# Values estimated by a neural network for possibly hypothetical materials (not first-principles results)

formula & space group & theory & slope of Eg versus pressure [meV/GPa] \\
\hline
monoclinic Al3LaO6 & #14 & ML-DFT-r2SCAN & 34 \\
Ag2ZnCaF6 & P21/c & ML-r²SCAN+U & -4 \\